# Neural-network predictions (not first-principles results)

AuTiTe4 (space group P-3m1, no. 164)
functional: ML-DFT-r2SCAN
lowest bulk plasmon energy: 17.1 eV

Mn9V2Co3Te6Se12 (space group Pmmn, no. 59)
functional: ML-DFT-r2SCAN
lowest bulk plasmon energy: 18.5 eV

Y2VAg (space group Fm-3m, no. 225)
functional: ML-DFT-r2SCAN
lowest bulk plasmon energy: 11.5 eV

La3Cu9Zn2 (space group Immm, no. 71)
functional: ML-DFT-r2SCAN
lowest bulk plasmon energy: 12.2 eV

Sc4Au2Zn5 (space group P2/m, no. 10)
functional: ML-DFT-r2SCAN
lowest bulk plasmon energy: 12.8 eV

Ta2Ti4Al9Cu6Rh9 (space group I4mm, no. 107)
functional: ML-DFT-r2SCAN
lowest bulk plasmon energy: 18.0 eV

ZrBi (space group Cmcm, no. 63)
functional: ML-DFT-r2SCAN
lowest bulk plasmon energy: 16.7 eV

Mn3SbW2F2 (space group R-3m, no. 166)
functional: ML-r²SCAN+rVV10
lowest bulk plasmon energy: 15.5 eV

CaAg6Sn6 (space group Immm, no. 71)
functional: ML-DFT-r2SCAN
lowest bulk plasmon energy: 11.4 eV

Sr3Ca3Cu3RhAu2 (space group P-6m2, no. 187)
functional: ML-DFT-r2SCAN
lowest bulk plasmon energy: 7.7 eV

Ba3Cl3In8 (space group Immm, no. 71)
functional: ML-DFT-r2SCAN
lowest bulk plasmon energy: 10.1 eV

BeCu4SbP2 (space group P4/mmm)
functional: ML-DFT-r2SCAN
lowest bulk plasmon energy: 17.6 eV

Cu3Zn3In (space group Cmmm)
functional: ML-DFT-r2SCAN
lowest bulk plasmon energy: 12.5 eV

Sr2PdSb2 (space group C2/m, no. 12)
functional: ML-r²SCAN+rVV10
lowest bulk plasmon energy: 12.4 eV

Y10ZrSnB4Te (space group P3m1, no. 156)
functional: ML-DFT-r2SCAN
lowest bulk plasmon energy: 13.7 eV

Cu4Pt5Ga (space group P4/mmm, no. 123)
functional: ML-DFT-r2SCAN
lowest bulk plasmon energy: 22.3 eV

BaLaAu2As2 (space group Cmc2_1, no. 36)
functional: ML-r²SCAN+rVV10
lowest bulk plasmon energy: 11.8 eV

Y2ScPd3Sn4 (space group P-4m2, no. 115)
functional: ML-DFT-r2SCAN
lowest bulk plasmon energy: 13.3 eV

TaAgAu2 (space group P4/mmm, no. 123)
functional: ML-DFT-r2SCAN
lowest bulk plasmon energy: 11.9 eV

YNiGa (space group Imma, no. 74)
functional: ML-DFT-r2SCAN
lowest bulk plasmon energy: 14.4 eV

Sc2NiAl (space group R3m, no. 160)
functional: ML-DFT-r2SCAN
lowest bulk plasmon energy: 13.9 eV

Sr2Sc3Si5 (space group Ibam, no. 72)
functional: ML-DFT-r2SCAN
lowest bulk plasmon energy: 14.4 eV

LuTl3 (space group Pm-3m, no. 221)
functional: ML-DFT-r2SCAN
lowest bulk plasmon energy: 10.9 eV

ZrRh3Au (space group I4/mmm, no. 139)
functional: ML-DFT-r2SCAN
lowest bulk plasmon energy: 10.9 eV